Throughout this document, values are a machine-learned model's estimates of what the named functional would produce, not calculations or measurements. Some random noise has been added.

For the 1NN complex of a single P atom replacing C with an interstitial Cu atom in 3C-SiC, the binding energy (energy released when two neutral defects form a neutral pair) expected from ML-estimated HSE06 is 0.55 eV.
Using ML-estimated HSE06, we find that the total binding energy (neutral cluster relative to all its separate neutral parts, positive if bound) for a complex of one vacancy and one Sn and three Sb on adjoining lattice sites in Si is about 5.4 eV.
The entry for one Pd atom in an interstitial position adjacent to As at a site normally held by Si in SiGe, ordered as zinc blende (the real alloy is random) records the ML-estimated HSE06 pair binding energy (neutral charge states, negative if unbound) as 0.33 eV.
The entry for the W_Si substitutional defect adjacent to a single Au atom replacing Si in silicon records the ML-estimated HSE06 complex binding energy (sum of the two neutral formation energies minus that of the neutral pair) as 0.3 eV.
For an extra Mo atom between lattice sites adjacent to substitutional La on the In site in zinc-blende InP, we find the ML-estimated HSE06 pairing energy (isolated neutral defects minus neutral pair, positive if bound) to be 0.83 eV.
